Machine-learning estimates, not calculations

- HfO2 (space group Pca21), interstitial Ru atom carrying total charge +1, polar orthorhombic: surrogate r2SCAN migration enthalpy 2.44 eV
- rutile TiO2, interstitially diffusing Pt [0]: estimated HSE06 hopping barrier for long-range diffusion 1 eV
- Al2O3, diffusing Au interstitials [+2], corundum: surrogate r2SCAN migration barrier 1.96 eV
- ZnTe (space group F-43m), Ta_i(+5), zinc-blende: ML-predicted r2SCAN activation energy for migration 1.97 eV
- AlN (space group P63mc), Mo in interstitial configuration in the +3 charge state, wurtzite: surrogate r2SCAN rate-limiting migration barrier 2.33 eV
- TaC, substitutional Na on the Ta sublattice diffusing with a Ta vacancy, rock-salt: ML-estimated r2SCAN rate-limiting migration barrier 4.81 eV
- ZrO2 (space group P42/nmc), Ru interstitial in charge state +1, tetragonal: surrogate r2SCAN migration enthalpy 2.14 eV
- SiC, Fe_C with a neighbouring V_C in charge state +3, 3C: estimated r2SCAN migration barrier 5.52 eV